Estimated by a model fitted to DFT

P-4m2 AlInP2(112) [zincblende (110)] on Pm-3m KMgF3(100) by ML-estimated r²SCAN+rVV10 → work per unit area to separate the interface into two free surfaces 0.61 J m⁻²